Properties predicted by machine learning for real and hypothetical materials (not calculations)

ML-r2SCAN+rVV10 predicts that W(110) on MgF2(100) (rutile structure) (remark: this method failed a lab check) has an interfacial work of separation of 0.60 J/m².
ML-DFT (r2SCAN) predicts that tetragonal Ca5Si2Hf (space group I4/mcm) has a predicted band gap Eg of 0.00 eV.
ML-hybrid DFT (HSE06) gives the (11-21) trigonal KBaScWO6 surface (space group P3m1) (from the bulk band edges) an ionization potential of 6.62 eV.
ML-r2SCAN+rVV10 gives cubic Cs2PbCl6(111)/hexagonal LiPd(10-11) (remark: this method failed a lab check) an interfacial work of separation of 1.95 J/m².
ML-DFT (r2SCAN) gives hexagonal Ce4MnFe3Ge4 (space group P-62m) a modulus of elasticity in shear of 41.3 GPa.
ML-DFT (r2SCAN) gives NaLi5Zn3S6 (space group I-4) an effective mass of a hole (m*h) of 1.21 m_e.
ML-r2SCAN+rVV10 gives the (20-1) monoclinic Sr8PdO2 surface (space group C2/m) an E_vac − EF of 2.82 eV.
ML-r2SCAN+rVV10 with HSE06 band edges predicts that a hexagonal GdInO3(10-10)/cubic Tl2PtCl6(100) junction (remark: 4f levels left out) has a valence band lineup (GdInO3 measured from Tl2PtCl6) of 0.38 eV.
ML-r2SCAN, from the Fermi surface gives monoclinic Mn6Cr3PdAu2 (space group P2) a direction-averaged plasma frequency of 2.91 eV.
ML-r2SCAN+U predicts that orthorhombic Mn2VO4(OH) (space group Pnma) has a B0 of 86 GPa.
ML-hybrid DFT (HSE06) gives rhombohedral FePO4 (space group R3m) a high-frequency dielectric constant of 3.02.
ML-DFT (r2SCAN) predicts that triclinic Li2(UO2)3(P2O7)2 (space group P-1) has an effective mass of a hole (m*h) of 11.5 m_e.